Surrogate-model predictions

TiAl3(112) with a LaNi2(100) overlayer | ML-predicted r2SCAN+rVV10 | work of separation 3 J/m²
Pm-3m LiTl(110) on Pm-3m CsPbF3(110) | ML-predicted r2SCAN+rVV10 (remark: this method failed a lab check: work of separation) | work of separation 0.7 J/m²
P63/mmc Hf2S(10-12) on R-3m Th3N4(0001) | ML-predicted r2SCAN+rVV10 (remark: this method failed a lab check: work of separation) | work of separation 2.4 J/m²
Pt(110) with a Nb3Sn(110) overlayer | ML-predicted r2SCAN+rVV10 | work of separation 6.2 J/m²
La4Ti3O12(01-12) with a ZnPdF6(01-12) overlayer | ML-predicted r2SCAN+rVV10 | work of separation 1.3 J/m²
hexagonal La(0001) with a TiAl3(112) overlayer | ML-predicted r2SCAN+rVV10 | work of separation 2.2 J/m²
Be(0001) in contact with ZrN(110) | ML-predicted r2SCAN+rVV10 (remark: this method has passed no lab check, and failed one on pairs that react) | work of separation 2.7 J/m²
Al(110) with a Pt2B(10-10) overlayer | ML-predicted r2SCAN+rVV10 | work of separation 3.4 J/m²
Pm-3m SrTl(100) on P213 PdGa(110) | ML-predicted r2SCAN+rVV10 | work of separation 2.2 J/m²
HfW2(110) with a Rh(111) overlayer | ML-predicted r2SCAN+rVV10 | work of separation 5.8 J/m²
TiW(111) [bcc (111)] with a Ti3O(0001) overlayer | ML-predicted r2SCAN+rVV10 | work of separation 4.7 J/m²
Ca3V2O8(201) with a Bi2O2Se(112) overlayer | ML-predicted r2SCAN+rVV10 | work of separation 0.6 J/m²